{"compound": "non-crystalline Te₈₄P₁₀As₆", "method": "ML-r²SCAN with HSE06's shift", "remark": "a learned potential made the glass; this method failed a lab check", "estimated Tauc gap [eV]": 0.50}
{"compound": "tetragonal Au₆InPdZr₈", "space_group": "I4̄m2, no. 119", "method": "ML-r²SCAN", "shear modulus [GPa]": 36.3}
{"compound": "AlAs/In₀.₄₃₇₅Al₀.₅₆₂₅As₀.₈₁₂₅P₀.₁₈₇₅ heterojunction on In₀.₂₅Al₀.₇₅As(001)", "method": "ML-HSE06 with spin–orbit coupling", "remark": "this method failed a lab check", "electron barrier from the first layer into the second layer [eV]": 0.12}
{"compound": "a-Ni₅₇Al₄₃", "method": "ML-r²SCAN", "remark": "a learned potential made the glass; the modulus is about 15% above a fully relaxed glass's", "modulus of elasticity [GPa]": 131}
{"compound": "orthorhombic CoMnNaRbSe₃", "space_group": "P2₁2₁2₁, no. 19", "method": "ML-HSE06", "estimated band gap [eV]": 2.37}
{"compound": "InAs₁₋ₓPₓ (x = 0.5625)/InₓGa₁₋ₓP (x = 0.625) heterojunction on GaAs(001)", "method": "ML-HSE06 with spin–orbit coupling", "remark": "this method failed a lab check", "electron barrier from the first layer into the second layer [eV]": 0.39}
{"compound": "trigonal LiRhSe₂", "space_group": "P3̄m1, no. 164", "method": "ML-r²SCAN+rVV10", "shear modulus [GPa]": 35.4}
{"compound": "orthorhombic indium titanate", "space_group": "Pnma, no. 62", "system": "fluorine atom occupying an oxygen lattice site", "method": "ML-r²SCAN with HSE06 band edges", "remark": "further charges may be stable", "(+1/0) donor level above the valence band [eV]": 3.66}
{"compound": "Ti₅Te₄(100)/BiSe₂(100) interface", "method": "ML-r²SCAN+rVV10 with HSE06 band edges", "remark": "this method failed a lab check", "electron Schottky barrier [eV]": 0.31}
{"compound": "hexagonal BaO₁₂Sr₂Y₆", "space_group": "P6̄, no. 174", "method": "ML-r²SCAN", "remark": "without LO-TO splitting", "highest Γ-point phonon frequency [1/cm]": 620}
{"compound": "triclinic Ba₂F₁₂V₃", "space_group": "P1̄, no. 2", "method": "ML-HSE06", "electronic contribution to the dielectric constant": 3.25}
{"compound": "GaAlN2", "space_group": "Pmc21", "system": "Sn on Ga's site", "method": "ML-r²SCAN with HSE06 band edges", "remark": "further charges may be stable", "(+1/0) donor level above the valence band [eV]": 4.11}